Estimates, from a fitted model

Columns: ML-estimated band gap energy [eV]; ML-estimated formation enthalpy [eV/atom]; ML-estimated Young's modulus [gigapascals]; ML-estimated thermal conductivity [W m⁻¹ K⁻¹]
KRb3S2 is 2.78, -1.3, 21.6, 1.56
Sb0.06InP0.94 is 1.21, -0.33, 82, 19.3
Al3Ga2Br3O15 is 4.73, -1.4, 67, 2.93
InCuGe0.2Sn0.8Se4 is 1.14, -0.48, 48.3, 1.67
InSb0.75P0.25 is 0.27, -0.18, 61, 4.69
KLi2SbS4 is 2.79, -1.0, 27.5, 1.54
Ni0.96Co0.04Cl2 is 3.41, -1.1, 36.3, 3.51
GaCuSe0.27Te1.73 is 1.26, -0.39, 67, 3.34
ScO6SbCu0.01Ba1.99 is 3.87, -3.0, 243, 5.9
K2TiSe0.05S2.95 is 1.74, -1.5, 35.0, 1.25
SrAlP2 is 1.87, -1.0, 84, 3.74
K0.8Rb0.2Ti2F7 is 5.80, -3.6, 79, 2.04
PbTi0.5Hf0.5O3 is 3.54, -2.6, 120, 1.83
MnI1.9Cl0.1 is 4.13, -0.8, 23.6, 1.23
Sn2SbS1.7Se0.3I3 is 1.57, -0.40, 24.7, 0.486
Hf0.01Zr0.99S2 is 1.81, -1.8, 63, 7.5
EuCdSiIn4Se10 is 1.80, -0.9, 43.7, 0.76
Ba3Sr12LuGaO18 is 4.84, -3.1, 121, 1.46
Ba6Os1.8Te0.2ON6 is 0.46, -1.0, 67, 1.32
Co1.52Ni0.48P2S6 is 1.62, -0.45, 52, 3.72
As0.03N0.97 is 6.42, 0.33, 5.7, 1.47
monoclinic Cu2Sn0.76Ge0.24S3 (Cc, No. 9) is 1.16, -0.41, 72, 1.95
Y4ZnS6O is 2.88, -2.4, 99, 1.83
Tm1.8Fe0.2S3 is 1.70, -2.1, 93, 1.48